Machine-learning estimates, not calculations

{"formula": "periclase (MgO)", "case": "nearest-neighbor pair of Y in place of one Mg atom and P on the Mg site", "xc": "ML-HSE06", "binding energy when E_F lies at mid-gap [eV]": 0.01}
{"formula": "3C-SiC", "case": "B on Si's site next to interstitial F", "xc": "ML-predicted HSE06", "binding energy of the pair in charge state 0 [eV]": 1.98}
{"formula": "diamond (C)", "case": "complex of an interstitial F atom and F at an interstitial site at nearest-neighbour separation", "xc": "ML-estimated HSE06", "energy gain upon F_i(-1) + F_i(-1) → F_i–F_i(-2) [eV]": -0.9}
{"formula": "CaF2", "sg": "Fm-3m", "case": "C-on-F substitution in the first coordination shell of Si substituting for Ca", "xc": "ML-estimated HSE06", "pair binding energy at total charge -3 [eV]": 1.82}
{"formula": "zinc-blende GaAs", "case": "N_As-Ni_i pair", "xc": "ML-estimated HSE06", "binding energy (positive if they attract) (N_As(0) + Ni_i(0) → N_As–Ni_i(0)) [eV]": 0.29}
{"formula": "m-HfO2", "case": "N_i interstitial beside a Sc atom occupying a Hf site", "xc": "surrogate HSE06", "complex binding energy, Sc_Hf(-1) + N_i(+2) → Sc_Hf–N_i(+1) [eV]": 0.93}
{"formula": "tetragonal rutile SnO2", "case": "complex of Nb replacing a Sn atom and a Na atom at an interstitial site", "xc": "ML-HSE06", "binding energy (positive if they attract) (Nb_Sn(+1) + Na_i(+1) → Nb_Sn–Na_i(+2)) [eV]": -0.25}
{"formula": "In0.5Ga0.5As, with In and Ga in alternate (001) planes (the real alloy is mostly random)", "case": "C on As's site next to Y on Ga's site", "xc": "surrogate HSE06", "binding energy (positive if they attract) (between neutral defects) [eV]": 0.31}
{"formula": "zinc-blende BAs", "case": "Sr on B's site next to interstitial Cr", "xc": "ML-HSE06", "binding energy (positive if they attract) (Sr_B(0) + Cr_i(+1) → Sr_B–Cr_i(+1)) [eV]": 0.75}
{"formula": "HfZrO4", "sg": "Pc", "case": "nearest-neighbor pair of Sr at a Hf site and Re replacing a Hf atom, an ordered alloy", "xc": "ML-HSE06", "neutral-state association energy [eV]": 4.86}
{"formula": "cubic BN", "case": "Be_i defect immediately neighbouring a single Mo atom replacing B", "xc": "ML-estimated HSE06", "stabilization energy of the pair in Mo_B(+2) + Be_i(+2) → Mo_B–Be_i(+4) [eV]": -1.94}
{"formula": "wurtzite AlN", "case": "1NN complex of one C atom in place of a host Al atom with substitutional Ti on the Al site", "xc": "ML-HSE06", "complex binding energy for total charge -3 [eV]": 1.37}
{"formula": "θ-Al2O3", "case": "C_O substitutional defect adjacent to the Nb-on-Al substitution", "xc": "ML-predicted HSE06", "binding energy of the complex formed via C_O(0) + Nb_Al(+2) → C_O–Nb_Al(+2) [eV]": 0.66}
{"formula": "germanium", "case": "nearest-neighbor pair of a F_i interstitial and a chlorine atom at an interstitial site", "xc": "surrogate HSE06", "binding energy for Cl_i(+1) + F_i(-1) → Cl_i–F_i(0) [eV]": 0.8}
{"formula": "silicon", "case": "W on Si's site next to interstitial Cl", "xc": "ML-estimated HSE06", "neutral binding energy [eV]": 1.19}
{"formula": "bulk 2H-WSe2", "case": "nearest-neighbour pair of substitutional Cl on the Se site and substitutional Sb on the W site", "xc": "ML-HSE06", "binding energy (positive if they attract) (between neutral defects) [eV]": 1.97}
{"formula": "β-Ga2O3", "case": "nearest-neighbor pair of germanium replacing a gallium atom and a carbon atom occupying an oxygen site", "xc": "ML-HSE06", "binding energy of the pair in charge state -1 [eV]": 1.61}
{"formula": "hexagonal GaN", "case": "complex of B at a Ga site and Hf on the Ga site", "xc": "surrogate HSE06", "pair binding energy at total charge +1 [eV]": 0.16}
{"formula": "sinoite (Si2N2O)", "case": "nearest-neighbor pair of interstitial K and interstitial H", "xc": "ML-estimated HSE06", "binding energy of the pair in charge state +2 [eV]": -0.53}
{"formula": "monoclinic ZrO2", "sg": "P21/c", "case": "Nb on Zr's site next to Ti on Zr's site", "xc": "surrogate HSE06", "binding energy in the neutral charge state [eV]": 0.36}
{"formula": "c-In2O3", "case": "Re substituting for In with Al occupying one In site as its nearest neighbour", "xc": "ML-predicted HSE06", "complex binding energy with E_F at mid-gap [eV]": 0.23}
{"formula": "alpha-quartz SiO2", "sg": "P3221", "case": "Ga_Si substitutional defect as a nearest neighbour of Sc substituting for Si", "xc": "estimated HSE06", "binding energy (positive if they attract) (Ga_Si(0) + Sc_Si(+1) → Ga_Si–Sc_Si(+1)) [eV]": 1.03}
{"formula": "hafnon, HfSiO4", "case": "In atom occupying a Si site paired with a missing Si atom", "xc": "estimated HSE06", "Fermi-level-dependent binding energy at the conduction band's bottom [eV]": -0.99}
{"formula": "cuprite Cu2O", "case": "substitutional boron on the copper sublattice paired with an extra, interstitial lithium atom", "xc": "surrogate HSE06", "binding energy when E_F lies at the conduction band's bottom [eV]": 0.13}
{"formula": "2H-MoS2", "sg": "P63/mmc", "case": "complex of Si substituting for Mo and Ta replacing a Mo atom", "xc": "surrogate HSE06", "binding energy for E_F pinned at the conduction band's bottom [eV]": -0.85}
{"formula": "beta-Si3N4", "case": "complex of beryllium at a silicon site and a manganese atom at an interstitial site", "xc": "ML-predicted HSE06", "binding energy evaluated at mid-gap [eV]": 2.57}
{"formula": "zinc-blende CdTe", "sg": "F-43m", "case": "I_Te substitution next to a N_i interstitial", "xc": "ML-HSE06", "binding energy of the 0 complex [eV]": 0.66}
{"formula": "zinc-blende ZnS", "case": "O on S's site next to Si on Zn's site", "xc": "ML-HSE06", "binding energy when E_F lies at the valence band's top [eV]": 0.24}
{"formula": "wurtzite ZnO", "case": "extra, interstitial potassium atom beside an Ag_Zn substitution", "xc": "ML-predicted HSE06", "reaction energy gain for Ag_Zn(0) + K_i(+1) → Ag_Zn–K_i(+1) [eV]": 0.34}
{"formula": "quartz-type GeO2", "case": "one Y atom in place of a host Ge atom directly beside an interstitial F atom", "xc": "estimated HSE06", "binding energy (positive if they attract) (Fermi level at mid-gap) [eV]": 0.22}
{"formula": "tetragonal SrTiO3", "sg": "I4/mcm", "case": "single Ca atom replacing Sr and the Co interstitial side by side", "xc": "ML-predicted HSE06", "energy gain upon Ca_Sr(0) + Co_i(+2) → Ca_Sr–Co_i(+2) [eV]": 0.08}
{"formula": "hexagonal La2O3", "case": "N_O-Na_i complex", "xc": "ML-estimated HSE06", "binding energy associated with N_O(0) + Na_i(+1) → N_O–Na_i(+1) [eV]": 0.03}